A fitted model's guesses for real and hypothetical materials (not calculations).

Q: What does ML-r2SCAN meta-GGA give for a film of CaSi on β-Ga$_2$O$_3$(010)?
A: The interface energy is -1.54 J/m².

Q: What does ML-r2SCAN meta-GGA give for a film of BaSi on c-BN(110)?
A: The interface energy is 3.03 J/m².

Task: estimate the ML-r2SCAN meta-GGA result for a film of Hf on CdSe(000$\bar{1}$).
Answer: interface energy -0.65 J/m²

Q: What does ML-r2SCAN meta-GGA give for a film of NbAl$_3$ on Si(001), with Mo segregated at the interface?
A: The interface energy is 1.11 J/m².

Task: estimate the ML-r2SCAN meta-GGA result for a film of Gd$_3$Si$_5$ on β-Ga$_2$O$_3$(001).
Answer: interface energy -2.11 J/m²

Task: estimate the ML-r2SCAN meta-GGA result for a film of CuZn on AlN(10$\bar{1}$0).
Answer: interface energy 2.08 J/m²

Q: What does ML-r2SCAN meta-GGA give for a film of LuSi on InGaAs$_2$(001)?
A: The interface energy is -0.28 J/m².

Q: What does ML-r2SCAN meta-GGA give for Tm on β-Ga2O3(-201)?
A: The interface energy is -7.04 J/m².

Task: estimate the ML-r2SCAN meta-GGA result for ZrAs on AlGaN2(0001).
Answer: interface energy 0.49 J/m²

Q: What does ML-r2SCAN meta-GGA give for ScH2 on Si(001), with segregated Ir?
A: The interface energy is 0.24 J/m².

Task: estimate the ML-r2SCAN meta-GGA result for a film of ScSb on AlN(0001).
Answer: interface energy 1.48 J/m²

Q: What does ML-r2SCAN meta-GGA give for a film of HfB$_2$ on Cd$_2$SeTe(110)?
A: The interface energy is 1.66 J/m².

Task: estimate the ML-r2SCAN meta-GGA result for a film of K on H-terminated diamond(110).
Answer: interface energy -0.57 J/m²

Q: What does ML-r2SCAN meta-GGA give for a film of TiCu on Si(111), with Er segregated at the interface?
A: The interface energy is -0.44 J/m².

Q: What does ML-r2SCAN meta-GGA give for a film of Ni$_3$B on O-terminated diamond(111)?
A: The interface energy is -2.74 J/m².

Q: What does ML-r2SCAN meta-GGA give for a film of BaSi$_6$ on Si(001), with Al segregated at the interface?
A: The interface energy is 0.21 J/m².

Task: estimate the ML-r2SCAN meta-GGA result for a film of La$_2$Sb on β-Ga$_2$O$_3$(010).
Answer: interface energy -2.96 J/m²

Task: estimate the ML-r2SCAN meta-GGA result for a film of CoSi on AlAs(001).
Answer: interface energy 1.94 J/m²

Task: estimate the ML-r2SCAN meta-GGA result for a film of CaAg on Si(110), with Bi segregated at the interface.
Answer: interface energy 0.15 J/m²

Task: estimate the ML-r2SCAN meta-GGA result for Sc5Si3 on Si(111), with segregated Ca.
Answer: interface energy 0.47 J/m²

Task: estimate the ML-r2SCAN meta-GGA result for La3S4 on Si(111).
Answer: interface energy 0.76 J/m²

Task: estimate the ML-r2SCAN meta-GGA result for a film of MoIr on Cd$_2$SeTe(001).
Answer: interface energy 1.45 J/m²

Task: estimate the ML-r2SCAN meta-GGA result for a film of MoNi$_4$ on SiGe(110).
Answer: interface energy -0.22 J/m²

Task: estimate the ML-r2SCAN meta-GGA result for a film of Sc$_5$Sn$_3$ on InAs(001).
Answer: interface energy -0.80 J/m²

Task: estimate the ML-r2SCAN meta-GGA result for a film of ZrGa on Ge(110).
Answer: interface energy 0.10 J/m²

Q: What does ML-r2SCAN meta-GGA give for NbB on AlAs(110)?
A: The interface energy is 1.75 J/m².

Task: estimate the ML-r2SCAN meta-GGA result for LaGe on BeTe(110).
Answer: interface energy -0.88 J/m²

Task: estimate the ML-r2SCAN meta-GGA result for a film of Sc$_5$Si$_3$ on InGaAs$_2$(110).
Answer: interface energy -0.55 J/m²

Task: estimate the ML-r2SCAN meta-GGA result for HfC on CdSe(10-10).
Answer: interface energy 0.43 J/m²

Task: estimate the ML-r2SCAN meta-GGA result for a film of Cu$_2$Sb on ZnSe(001).
Answer: interface energy 0.66 J/m²

Q: What does ML-r2SCAN meta-GGA give for a film of TiCu on N-terminated diamond(111)?
A: The interface energy is 3.31 J/m².

Task: estimate the ML-r2SCAN meta-GGA result for MoIr on AlN(10-10).
Answer: interface energy 2.91 J/m²